Ag(111) on scheelite-structured CaWO4(001) by ML-r²SCAN+rVV10 (remark: this method failed a lab check) → ideal work of separation (W_sep) 0.4 J m⁻²
orthorhombic Si5O4N4 (No. 29) by ML-HSE06 → static dielectric constant ε0 5.5
orthorhombic Ca2PtHgAs2 (No. 59), (001) face by ML-r2SCAN → surface formation energy 0.6 J m⁻²
trigonal Rb12Na12V3As2Pt3 (No. 164), (10-10) face by ML-r2SCAN → vacuum work function 2.1 eV
Al(111) on Mg-terminated cubic perovskite-structured KMgF3(001) by ML-r²SCAN+rVV10 with HSE06 band edges → n-type Schottky barrier height 3.7 eV
La0.5Y0.5Al0.75In0.25O3/KNbO3, coherently strained to (001)-oriented NaNbO3 by an ML model of a dielectric-dependent hybrid + spin-orbit coupling (remark: this method failed a lab check) → valence band offset (first layer relative to the second layer) -0.2 eV
orthorhombic MoB (No. 62), pair of B_Mo and Mo_B antisite defects, charge: 0 by ML-r2SCAN → antisite pair formation energy (nearby sites) 7.5 eV
tetragonal ordered NbAl0.75In0.25Co2 (No. 123), pair of Al_Nb and Nb_Al antisite defects, charge: 0 by ML-r2SCAN → antisite pair formation energy (nearby sites) 0.7 eV
a-Hf31.5La8.4O28.8N31.2 by ML-r2SCAN (remark: a learned potential made the glass) → total dielectric constant (electronic + ionic) 25
VS2Br2 (R3), (02-21) surface, from the bulk band edges by ML-HSE06 → ionisation energy 6.7 eV
monoclinic Y2ScTl3F12 (No. 14) by ML-r2SCAN → average electron effective mass 1.0 m₀
Cmcm ScGe(001) on P21/m HfSe3(10-1), fit 2 by ML-r²SCAN+rVV10 with HSE06 band edges (remark: this method failed a lab check) → n-type Schottky barrier height 0.5 eV
monoclinic NdTe2 (No. 14), (100) face by ML-r²SCAN+rVV10 (remark: 4f levels left out) → ionisation energy 5.2 eV
amorphous Si57Al43 oxynitride with 58% N by ML-r²SCAN with HSE06's shift (remark: a learned potential made the glass; this method failed a lab check) → predicted Tauc band gap 4.9 eV
monoclinic Cu2(NO4)F (No. 15), migration of the fluorine vacancy, ion charge: -1, path: the easiest by ML-HSE06 on a learned potential's paths → migration energy barrier 0.4 eV
NaMg2RhH8 (P-3m1), (0001) surface by ML-r2SCAN → ionisation energy 4.7 eV
hexagonal In3GaI5 (No. 190) by ML-r²SCAN+rVV10 → effective mass of a hole (m*h) 1.0 m₀
Ni5As6UO24 (R3) by ML-HSE06 → predicted band-gap energy 1.2 eV
amorphous silicon strontium oxide (Si0.7Sr0.3O1.7) by ML-r²SCAN with HSE06's shift (remark: a learned potential made the glass; this method failed a lab check) → predicted Tauc band gap 6.3 eV
LiCl(100)/ScAlN2(100) [wurtzite (11-20)] heterojunction by ML-r²SCAN+rVV10 with HSE06 band edges → valence band offset (film relative to the substrate) -2.8 eV
cubic Bi2(CO3)3 (No. 199) by ML-HSE06, on the structure from r²SCANh → optical dielectric constant ε∞ calculated with HSE06 3.3
orthorhombic Ti5Te8Pd3W2 (No. 38) by ML-r2SCAN → predicted band-gap energy 0.0 eV
triclinic Sr3Al6Te6S2O4 (No. 2), (01-1) face, from the bulk band edges by ML-r²SCAN+rVV10 → ionisation energy 5.6 eV
Sb/H-terminated diamond(110) stack by ML-r²SCAN with HSE06 band edges (remark: this method failed a lab check) → n-type Schottky barrier height 4.9 eV
HfPo2N (Cmmm), (130) surface by ML-r2SCAN → ΔE_H2O* (r2SCAN) -0.5 eV
orthorhombic UTi2Al (No. 38) by ML-r2SCAN → shear modulus of elasticity 48 GPa
MoGeO3 (R-3) by ML-PBEsol+U (remark: without LO-TO splitting) → highest Γ-point phonon frequency 705 1/cm
monoclinic Hf2Ga3Si (No. 12) by ML-r2SCAN → predicted band-gap energy 0.0 eV
Co3B (Pnma) by ML-PBEsol → room-temperature resistivity 38 μΩ cm
orthorhombic Tl7Pb5 (No. 25) by ML-r2SCAN → room-temperature resistivity 76 μΩ cm
amorphous Sb56Sc34Ti10 oxynitride with 22% N by ML-r2SCAN (remark: a learned potential made the glass) → predicted Eg including tail states 2.3 eV
face-centered cubic Pd, dilute As dopant by ML-r2SCAN → dissolution energy from the elemental solute -1.0 eV